Machine-learning estimates, not calculations

According to surrogate r2SCAN+rVV10, monoclinic Ni3Sn4(100)/tetragonal BaTiO3(100) (remark: this method failed a lab check: work of separation) has a work per unit area to separate the interface into two free surfaces of 1.47 J m-2.
At the surrogate r2SCAN+rVV10 level, cubic YbHg(111)/hexagonal TaS2(0001) shows a work per unit area to separate the interface into two free surfaces of 2.06 J m-2.
According to surrogate r2SCAN+rVV10, I-42d CuInSe2(101) on I4/mmm Ba2HfS4(110) has a work per unit area to separate the interface into two free surfaces of 0.65 J m-2.
At the surrogate r2SCAN+rVV10 level, Pnma ZrGe(001) on P63/mcm Hf5Ge3(0001) shows a work per unit area to separate the interface into two free surfaces of 3.15 J m-2.
According to surrogate r2SCAN+rVV10, cubic ZnS(110)/rhombohedral Y6WO12(01-12) has a work per unit area to separate the interface into two free surfaces of 1.31 J m-2.
At the surrogate r2SCAN+rVV10 level, Ag(111) on Sc-ended ScB2(0001) (aluminium diboride structure) (remark: this method has passed no lab check, and failed one on pairs that react) shows a reversible work per unit area to separate the interface into two free surfaces of 2.75 J m-2.
According to surrogate r2SCAN+rVV10, P63/mmc Ti2AlC(0001) on Pnma SrCO3(001) (remark: this method failed a lab check: work of separation) has a work per unit area to separate the interface into two free surfaces of 1.03 J m-2.
At the surrogate r2SCAN+rVV10 level, rhombohedral Ti2O3(0001)/rhombohedral TlBiTe2(0001) (remark: this method failed a lab check: work of separation) shows a work per unit area to separate the interface into two free surfaces of 0.54 J m-2.
According to surrogate r2SCAN+rVV10, cubic YIr2(110)/TiSi2(021) [Cmcm] has a work per unit area to separate the interface into two free surfaces of 4.52 J m-2.
At the surrogate r2SCAN+rVV10 level, tetragonal Nb3Si2(110)/tetragonal Mo3B2(100) shows a work per unit area to separate the interface into two free surfaces of 4.99 J m-2.
At the surrogate r2SCAN+rVV10 level, P63/mmc Ti3Al(0001) on Fm-3m Al(111) shows a work per unit area to separate the interface into two free surfaces of 3.8 J m-2.
According to surrogate r2SCAN+rVV10, Pm-3m TbZn(100) on Fddd TiGe2(111) has a work per unit area to separate the interface into two free surfaces of 2.83 J m-2.